MnPtIrO6 (space group P-31c) by ML-r2SCAN+U => electrical resistivity times electron MFP 84 ×10⁻¹⁶ Ω m²
ScIr₆Al₅ (space group Cmmm) by ML-r2SCAN => electrical resistivity times electron MFP 27.6 ×10⁻¹⁶ Ω m²
LaGaBi₂ (space group P6/mmm) by ML-r2SCAN => electrical resistivity times electron MFP 28.2 ×10⁻¹⁶ Ω m²
Pr2RuZn4 (space group P4/nmm) by ML-r2SCAN => electrical resistivity times electron MFP 54.4 ×10⁻¹⁶ Ω m²
ErNi₅Ge₃ (space group Pnma) by ML-r2SCAN => electrical resistivity times electron MFP 21.0 ×10⁻¹⁶ Ω m²
CaTaGa₂Cu (space group Cmm2) by ML-r2SCAN => electrical resistivity times electron MFP 18.9 ×10⁻¹⁶ Ω m²
Rh₂Ga₃Si₂ (space group C2/m) by ML-r2SCAN => electrical resistivity times electron MFP 16.3 ×10⁻¹⁶ Ω m²
BaYAu₄ (space group F-43m) by ML-r2SCAN => electrical resistivity times electron MFP 14.9 ×10⁻¹⁶ Ω m²